- Ia-3 Y2O3 (110) covered by P-3m1 SrMg2Bi2 (10-11): ML-r2SCAN+rVV10 (remark: this method failed a lab check) work of interfacial separation 1.01 J m⁻²